Estimates, from a fitted model

ML-estimated Debye temperature [kelvin]
Ni₅AuP | 340
Ge₀.₁Pt₀.₉Te₂ | 200
Ca₀.₉₃₁Ba₀.₀₄₉Fe₄Sb₁₂.₀₈ | 290
SrCu₂As₁.₈₁Sb₀.₁₉ | 240
SrNiGe₃ | 320
WMn₂Ge₁₂ | 390
Cd₄Hg₉Te₁₃ | 140
Yb₂CuO₄ | 360
Cr₁.₉₁Fe₀.₀₉GeC | 490
LuIr3Sn2 (P6/mmm) | 270
TmCuSb (F4̄3m) | 280
ZrBi3 | 150
Ag₂HgCl₄ | 110
K₀.₉₅Ni₁.₇₆₇Ru₀.₀₉₃Se₂ | 200
LuCuP2 | 300
BaY₀.₀₃V₁.₉₇As₂ | 290
AgLuNi₄ | 320
Hg2GeSiP4 | 300
I₂O₇ (P2₁2₁2₁) | 260
Ti₂Sb₂H₂O | 240
Pr0.98As0.0324Sb0.7776Te1.21 (P4/nmm) | 220
LaPd2P1.7Ge0.3 | 300
DyAg₂O₄ | 340
ZrAuSn (F-43m) | 260
Li₀.₂₂₅TaAg₀.₀₇₅S₂ | 250
ZrTiNbVW | 280
Ti₀.₀₂Sn₀.₉₈O₂ | 560
SrCr₂P₂ (I4/mmm) | 340
LaBi₁₂Ru₄ | 170
Ti₄.₉₃₄Al₀.₃₂Nb₀.₀₁Si₂.₇₃₆ | 560
LiCd2Sb2 (I4/mmm) | 180
CoSn₂Au₁₂ (Pnma) | 150